Approximate values from a learned model for possibly hypothetical materials (not calculations)

ML-r2SCAN+rVV10 gives amorphous Hf80La12Ti8 oxide (remark: a learned potential made the glass) a ρ of 8.65 g/cm³. ML-r2SCAN with HSE06 band edges predicts that a ScH2 contact on ZnO(0001) (remark: this method failed a lab check) has a Schottky barrier Φ_n of -0.39 eV. ML-r2SCAN on a learned potential's paths predicts that Y interstitial migration in LaY(PO4)2 (P-3m1) (ion charge: 2, path: the easiest) has a migration energy of 1.73 eV. ML-r2SCAN meta-GGA gives the (001) surface of Zn10InGa3O16 (P2/m) an E_vac − E_VBM of 6.55 eV. ML-r2SCAN+rVV10 gives TiSnO4 (I41/amd) an average LTC at room temperature excluding isotope scattering, from r2SCAN Boltzmann transport calculations of 4.9 W/(m·K). ML-r2SCAN meta-GGA predicts that Ba2Sr2LuVO8 (P1) has a predicted electronic band gap of 1.95 eV. ML-r2SCAN meta-GGA predicts that glassy Zr0.87Co0.07B0.06 (remark: a learned potential made the glass) has a ρ of 6.58 g/cm³. ML-HSE06 hybrid DFT gives NH4BPO4F (P213) a high-frequency dielectric constant ε_∞ of 2.22. ML-r2SCAN meta-GGA predicts that Ag2CuSnS4 (I-42m) (remark: without LO-TO splitting) has an ω_max(Γ) of 334 cm^-1. ML-r2SCAN meta-GGA gives Lu3Bi2HSeO7 (P4/mmm) (at 300 K) a k_L (no isotope scattering) of 4.2 W/(m·K). ML-r2SCAN meta-GGA predicts that one indium and one gold atom with their lattice sites swapped in YAuIn2 (I4/mmm) (charge: 0) has a close anti-site pair energy of 0.68 eV. ML-r2SCAN+rVV10 gives In2AlTe3 (C2/m) a shear modulus μ of 11.7 GPa. ML-r2SCAN+rVV10 predicts that WS2 monolayer on a PtTe2 electrode has a work of separation without relaxation of 0.27 J/m². ML-r2SCAN meta-GGA gives Hf2Ta4Nb (P-1) a free-carrier plasma frequency of 4.59 eV. ML-r2SCAN meta-GGA gives Ir3GaAs2 (Pnma) a K_0 of 201 GPa. ML-r2SCAN+rVV10 gives AuInTe2(100) (P42/mbc) a surface formation energy of 0.30 J/m².